Rough figures, taken from calculations and perturbed at random

Calculations on the Sn–vacancy pair moving on the Sc sublattice in cubic Sc2O3 (space group Ia-3) (bixbyite, doubly negative) with approximate r2SCAN yield a migration barrier (in all three dimensions) of 2.46 eV.